Machine-learning estimates, not calculations

Crystal & Theory & Remark & Result \\
\hline
CoSi₂(110) [Fm-3m] with a NbIr₃(111) [Pm-3m] overlayer & ML-r²SCAN+rVV10 & - & work per unit area to separate the interface into two free surfaces 4.67 J/m² \\
MgPSe₃(0001) [R-3] with a PbO(100) [Pbcm] overlayer & ML-r²SCAN+rVV10 & - & work per unit area to separate the interface into two free surfaces 0.24 J/m² \\
InSb(110) [F-43m] with a BeF₂(10-11) [P3₁21] overlayer & ML-r²SCAN+rVV10 & - & work per unit area to separate the interface into two free surfaces 0.54 J/m² \\
Nb₃Te(110) [Pm-3n] with a TiAl₃(112) [I4/mmm] overlayer & ML-r²SCAN+rVV10 & - & work per unit area to separate the interface into two free surfaces 4.2 J/m² \\
TiC(100) [Fm-3m] with a RuAl(110) [Pm-3m] overlayer & ML-r²SCAN+rVV10 & - & work per unit area to separate the interface into two free surfaces 3.48 J/m² \\
ScNiBi(100) [F-43m] with a Ti₂AlN(0001) [P6₃/mmc] overlayer & ML-r²SCAN+rVV10 & this method failed a lab check: work of separation & work per unit area to separate the interface into two free surfaces 2.95 J/m² \\
Fd-3m LaMg2(100) on R-3m RbNdS2(10-14) & ML-r²SCAN+rVV10 & this method failed a lab check: work of separation & work per unit area to separate the interface into two free surfaces 0.88 J/m² \\
Fm-3m LiF(100) on P4/nmm BaZrN2(001) & ML-r²SCAN+rVV10 & - & work per unit area to separate the interface into two free surfaces 0.45 J/m² \\
Sc₂O₂S(0001) [P6₃/mmc] with a NbB(001) [Cmcm] overlayer & ML-r²SCAN+rVV10 & this method failed a lab check: work of separation & work per unit area to separate the interface into two free surfaces 1.82 J/m² \\
TaB(101) (CrB type)–Ti(0001) interface & ML-r²SCAN+rVV10 & this method has passed no lab check, and failed one on pairs that react & reversible work per unit area to separate the interface into two free surfaces 4.93 J/m² \\
TaN(10-10) [P-6m2] with a V₂AlC(0001) [P6₃/mmc] overlayer & ML-r²SCAN+rVV10 & - & work per unit area to separate the interface into two free surfaces 4.62 J/m² \\
TaN(10-11) [P-6m2] with a V₂GaC(0001) [P6₃/mmc] overlayer & ML-r²SCAN+rVV10 & - & work per unit area to separate the interface into two free surfaces 4.55 J/m² \\
ScN(100) [Fm-3m] with a Sr₂TiO₄(110) [I4/mmm] overlayer & ML-r²SCAN+rVV10 & - & work per unit area to separate the interface into two free surfaces 0.73 J/m² \\
Fm-3m LaH2(111) on Pm-3m LaB6(111) & ML-r²SCAN+rVV10 & - & work per unit area to separate the interface into two free surfaces 1.5 J/m² \\
RbN₃(100) [I4/mcm] with a TiSi(001) [Pnma] overlayer & ML-r²SCAN+rVV10 & this method failed a lab check: work of separation & work per unit area to separate the interface into two free surfaces 1.14 J/m² \\
Ni₅Ge₃(110) [C2] with a Nb₃Ge(100) [Pm-3n] overlayer & ML-r²SCAN+rVV10 & - & work per unit area to separate the interface into two free surfaces 3.86 J/m² \\
TaNi₂(112) [I4/mmm] with a MoP(10-10) [P-6m2] overlayer & ML-r²SCAN+rVV10 & - & work per unit area to separate the interface into two free surfaces 4.2 J/m² \\
BiO₂(111) [C2/c] with a V₃Si(110) [Pm-3n] overlayer & ML-r²SCAN+rVV10 & this method failed a lab check: work of separation & work per unit area to separate the interface into two free surfaces 6.94 J/m² \\
P63/mmc Nd(0001) on Pm-3n Nb3Au(111) & ML-r²SCAN+rVV10 & - & work per unit area to separate the interface into two free surfaces 3.02 J/m² \\
Gd₂BiO₂(101) [I4/mmm] with a Ca(111) [Fm-3m] overlayer & ML-r²SCAN+rVV10 & - & work per unit area to separate the interface into two free surfaces 1.81 J/m² \\
Fm-3m Rh(110) on Fd-3m LuRh2(111) & ML-r²SCAN+rVV10 & - & work per unit area to separate the interface into two free surfaces 4.33 J/m² \\
CaCd₂Sb₂(01-11) [P-3m1] with a Cu(111) [Fm-3m] overlayer & ML-r²SCAN+rVV10 & this method failed a lab check: work of separation & work per unit area to separate the interface into two free surfaces 1.46 J/m² \\
VB(101) (CrB type)–Ru(0001) interface & ML-r²SCAN+rVV10 & this method has passed no lab check, and failed one on pairs that react & reversible work per unit area to separate the interface into two free surfaces 4.8 J/m² \\
PbS(111) [Fm-3m] with a TaMoN(001) [P4/nmm] overlayer & ML-r²SCAN+rVV10 & this method failed a lab check: work of separation & work per unit area to separate the interface into two free surfaces 0.59 J/m² \\